Estimates, from a fitted model

ML-estimated total thermal conductivity [W m⁻¹ K⁻¹]
Nb2 Pd1 Se6 = 5.5
Gd3NbO7 = 0.99
CsNa2I3 = 0.67
Ag1 F4 Tb1 = 1.40
Hg4 O6 Si1 = 1.94
Cu₀.₄₅Ag₀.₅InTe₁.₉₄Zn₀.₀₆ = 1.59
Ga2S4Sr (space group Fddd) = 2.20
Sr4EuLa3O10 = 1.65